Predictions of a model fitted to DFT (not first-principles results)

ML-r2SCAN+rVV10 predicts that AsIn3Te3 in Cm, monoclinic has an elastic constant (C66) of 9.1 GPa.
ML-r²SCAN gives Zr7Nb8Ga16Pd in P4/mbm an elastic constant (C66) of 96.6 GPa.
ML-r2SCAN+rVV10 gives C14H28N4O18S2V2 in P-1, triclinic an elastic constant (C66) of 12.0 GPa.
ML-r2SCAN+rVV10 gives Ba2SrSnO in P4/mmm an elastic constant (C66) of 33.8 GPa.
ML-r²SCAN predicts that Pt4RuSc5 in P4/mmm, tetragonal has an elastic constant (C66) of 59.7 GPa.
ML-r²SCAN predicts that NNi2S3Sr6 in C2/m, monoclinic has an elastic constant (C66) of 27.1 GPa.
ML-r2SCAN+U gives CaHgO6Ru in C2, monoclinic an elastic constant (C66) of 35.4 GPa.
ML-r2SCAN+rVV10 gives Sr2SeS6 in P-1 an elastic constant (C66) of 14.5 GPa.
ML-r2SCAN+rVV10 predicts that Ag2CdO2Se2Sn in C2, monoclinic has an elastic constant (C66) of 13.8 GPa.
ML-r²SCAN gives Ca2MoSe4 in P1, triclinic an elastic constant (C66) of 23.0 GPa.
ML-r²SCAN predicts that AlNiMo2C3 in Cm has an elastic constant (C66) of 136.1 GPa.
ML-r²SCAN predicts that Y2Ag3Ba in Pmm2 has an elastic constant (C66) of 18.8 GPa.